SrMnSi (space group P4/nmm) / ML-r²SCAN+rVV10 / E<sub>form</sub>: -0.5 eV/atom
Si<sub>28.6</sub>Ti<sub>8.6</sub>O<sub>39.6</sub>N<sub>23.2</sub> glass / ML-DFT-r2SCAN (remark: a learned potential made the glass) / formation energy per atom (ΔE<sub>f</sub>): -2.2 eV/atom
Si<sub>29.5</sub>B<sub>9.3</sub>O<sub>38</sub>N<sub>23.3</sub> glass / ML-r²SCAN with HSE06's shift (remark: a learned potential made the glass; this method failed a lab check) / predicted Tauc gap energy E<sub>T</sub>: 5.3 eV
Sr2IrPtRh2 (space group I4/mcm) / ML-DFT-r2SCAN / K<sub>0</sub>: 118 GPa
InNiPd<sub>6</sub> (space group P4/mmm, No. 123) / ML-DFT-r2SCAN / K<sub>0</sub>: 172 GPa
Ta host with In solute at T = 600 K / ML-DFT-r2SCAN / grain boundary segregation free energy: -0.4 eV
Ag<sub>3</sub>CsRb<sub>2</sub>Sb<sub>2</sub> (space group R-3m, No. 166) / ML-r²SCAN+rVV10 / direction-averaged coefficient of linear thermal expansion (CLTE) at room temperature: 23 ppm/°C
S<sub>3</sub>Sr<sub>2</sub>TeZn<sub>2</sub> (space group P2<sub>1</sub>2<sub>1</sub>2<sub>1</sub>, No. 19) / ML-HSE06 with spin-orbit coupling where it matters, averaged at 300 K, over all directions / HSE06 mean hole effective mass m<sub>h</sub>*: 0.7 mₑ
BaGa<sub>4</sub>O<sub>7</sub> (space group C2/c, No. 15) / ML-r²SCAN+U / direction-averaged coefficient of linear thermal expansion (CLTE) at room temperature: 4 ppm/°C
BPRa<sub>3</sub>Se<sub>7</sub> (space group Fmmm, No. 69), (100) face, from the bulk band edges / ML-DFT-HSE06 / VBM depth below vacuum: 5.2 eV
As<sub>4</sub>BeSi<sub>2</sub>Zn (space group I-4, No. 82) / ML-DFT-r2SCAN / electronic dielectric permittivity ε<sub>el</sub> (r2SCAN meta-GGA): 10
trinickel diselenide (space group R32, No. 155), (01-18) face / ML-DFT-r2SCAN / specific surface energy: 0.7 J m-2